{"formula": "ZnAl2SnO6", "sg": "C2/m", "case": "O vacancy", "xc": "ML-r2SCAN with HSE06 band edges", "remark": "further charges may be stable", "(0/+) defect level above the top of the valence band [eV]": 2.59}
{"formula": "BaZnSbTe4", "sg": "P2/c, #13", "case": "Cr-for-Ba substitution", "xc": "ML-DD-RSH-CAM", "remark": "further charges may be stable", "(0/+) defect level above the top of the valence band [eV]": 0.11}